Machine-learning estimates, not calculations

At the ML-predicted r2SCAN+rVV10 level, antifluorite Rh2P(110) on anti-ThCr2Si2-type La2BiO2(101) shows a separation work of 1.82 J m-2.
At the ML-predicted r2SCAN+rVV10 level, tetragonal Ni2B(101) on tetragonal Ga2Te5(100) (remark: this method failed a lab check: work of separation) shows a separation work of 1.8 J m-2.
According to ML-predicted r2SCAN+rVV10, tetragonal Cu2CdSiTe4(103) on stannite-type Cu2CdGeTe4(103) has a separation work of 1.22 J m-2.
According to ML-predicted r2SCAN+rVV10, hexagonal Ta2AlC(0001) on polar orthorhombic ZrO2(100) (remark: this method failed a lab check: work of separation) has a separation work of 2.87 J m-2.